BeMg3S4 in #160, H interstitial by ML-r²SCAN+rVV10 with HSE06 band edges (remark: further charges may be stable) => ε(+/0) − Ev 2.26 eV